These calculated values have been blurred a little, so none is exact.

Q: What is the approximate DFT-r2SCAN upper-bound estimate of the three-dimensional migration energy barrier for Mo hopping between interstitial positions in wurtzite zinc oxide (q=+4, unpaired electrons: 2) (remark: In r2SCAN a form with the displaced host atom further from the guest, or the host further rearranged, lies up to 0.8 eV below the lowest compact form)? A: 1.5 eV.
With the approximate DFT-r2SCAN functional, the diffusion barrier in the (2 0 -1) plane (upper limit) for Ni hopping between interstitial positions in θ-alumina (q=+2, unpaired electrons: 2) works out to about 1.66 eV.
The approximate DFT-r2SCAN prediction for the diffusion barrier in the (0 1 0) plane (upper limit) of Ni hopping between interstitial positions in polar orthorhombic hafnium oxide (q=+2, unpaired electrons: 2) is about 2.55 eV.
Using approximate DFT-r2SCAN, we find that the upper-bound estimate of the three-dimensional migration energy barrier for Cu hopping between interstitial positions in rutile tin dioxide (q=+2, unpaired electrons: 1) is 2.0 eV.
For N hopping between interstitial positions in rhombohedral yttrium oxyfluoride (q=-3) (remark: In r2SCAN a form with the displaced host atom further from the guest, or the host further rearranged, lies up to 0.5 eV below the lowest compact form; In r2SCAN the search met a form with two or more host atoms on other elements' sites, 1.3 eV under the path's top), the upper-bound estimate of the three-dimensional migration energy barrier expected from approximate DFT-r2SCAN is about 2.83 eV.
Property: upper-bound estimate of the three-dimensional migration energy barrier; system: O hopping between interstitial positions in β-silicon nitride (q=0); approximate DFT-r2SCAN value: about 1.63 eV.
Q: What is the approximate DFT-r2SCAN upper-bound estimate of the three-dimensional migration energy barrier for diffusion of the Sc_Ga-V_Ga complex in β-gallium oxide (q=-3) (remark: r2SCAN's barrier changed by -0.47 eV from the smaller supercell to the larger, so it may not be converged in the cell's size)? A: 3.67 eV.
Our approximate DFT-r2SCAN estimate of the upper-bound estimate of the three-dimensional migration energy barrier for K hopping between interstitial positions in α-quartz germanium dioxide (q=+1) is about 1.52 eV.
Our approximate DFT-r2SCAN estimate of the upper-bound estimate of the three-dimensional migration energy barrier for Ge migration by the interstitial mechanism in GaN (P63mc, wurtzite, charge +4) (remark: In r2SCAN a form with the displaced host atom further from the guest, or the host further rearranged, lies up to 0.5 eV below the lowest compact form) is about 2.00 eV.
Approximate DFT-r2SCAN | Ru hopping between interstitial positions in corundum alumina (q=+1, unpaired electrons: 1) | upper-bound estimate of the three-dimensional migration energy barrier | 2.54 eV
With approximate DFT-r2SCAN, the upper-bound estimate of the three-dimensional migration energy barrier for Sn hopping between interstitial positions in hexagonal lanthanum oxide (q=+4) is about 3.07 eV.
According to approximate DFT-r2SCAN, the upper-bound estimate of the three-dimensional migration energy barrier for P migration by the interstitial mechanism in WSe2 (P63/mmc, bulk 2H, charge 0, unpaired electrons: 1) equals about 2.8 eV.
Modelling diffusion of the Sn_Hf-V_Hf complex in monoclinic hafnium oxide (q=-4) with approximate DFT-r2SCAN, one finds that the upper-bound estimate of the three-dimensional migration energy barrier is 4.03 eV.
Note that the approximate DFT-r2SCAN upper-bound estimate of the three-dimensional migration energy barrier for Sb migration by the interstitial mechanism in HfZrO4 (Pc, ordered ferroelectric, charge +5) (remark: The r2SCAN search in the smaller supercell gave a path whose top lies 0.3 eV above this path's highest saddle in that same cell; In r2SCAN the search met a form with two or more host atoms on other elements' sites, 2.4 eV under the path's top) is about 3.28 eV.
